# A fitted model's guesses for possibly hypothetical materials

Ag2CrF8Sr in P2/m was studied in ML-r2SCAN+U, where its formation energy equals -2.58 eV per atom.

Within ML-HSE06 + SOC, the Al0.0625In0.9375P/GaSb0.9375As0.0625 interface on GaSb(001) (remark: this method failed a lab check) is found to have a hole barrier from the first layer into the second of -0.80 eV.

Within ML-r2SCAN+rVV10 with HSE06 band edges, a substitutional Nb impurity at the Th site in β-Cl4Th (remark: further charges may be stable) is found to have a transition level above valence band (0/-1) of 3.03 eV.

Within ML-r2SCAN with HSE06 band edges, YC2 on GaAs(110) (remark: this method failed a lab check) is found to have an electron barrier of 0.51 eV.

The (310) facet of Ag3Au21Pt32 in P-4 was studied in ML-r²SCAN, where its surface energy equals 1.40 J/m².

Within ML-HSE06 + SOC, the In0.8125Ga0.1875As0.5625P0.4375/Cd0.9375Mg0.0625S0.75Te0.25 interface on InAs(110) (remark: this method failed a lab check) is found to have a hole barrier from the first layer into the second of 0.62 eV.

the InSb/Ga0.875Al0.125Sb interface on InP(001) was studied in ML-HSE06 + SOC (remark: this method failed a lab check), where its electron barrier from the first layer into the second equals 0.50 eV.

Within ML-r2SCAN with HSE06's shift, melt-quenched amorphous Ge–As–Te–Se (40 at.% Ge, 21 at.% As, 23 at.% Te and 16 at.% Se) (remark: a learned potential made the glass; this method failed a lab check) is found to have an estimated Tauc gap of 0.56 eV.

Within ML-GGA-PBEsol, CuNi4Te8 in F-43m is found to have a phonon-limited resistivity at 300 K of 37.8 μΩ cm.

melt-quenched amorphous Ge–Si–Te–Se (37 at.% Ge, 15 at.% Si, 28 at.% Te and 20 at.% Se) was studied in an ML model of a learned potential, where its density equals 4.56 g/cm³.

Within ML-r2SCAN+rVV10, an orthorhombic LaRhO3(100)/trigonal Mg3Nb6O11(11-20) stack (remark: this method failed a lab check) is found to have a work of separation of 3.06 J/m².

Within ML-HSE, AsFeGaMnO8 in P1 is found to have a shear modulus of 40.4 GPa.

Within ML-r²SCAN, AuSc4Se3 in P2/c is found to have a formation energy of -1.54 eV per atom.

Within ML-r2SCAN+rVV10, NbC(100)/1L-MoTe2 is found to have a unrelaxed work of separation of 0.74 J/m².

Within ML-r2SCAN+rVV10, amorphous Zr8Se68S24 (remark: a learned potential made the glass) is found to have a Young's modulus of 13.2 GPa.

Within ML-r2SCAN+rVV10, a stack of two ZnPSe3 monolayers (remark: this method failed a lab check) is found to have a work of separation of 0.260 J/m².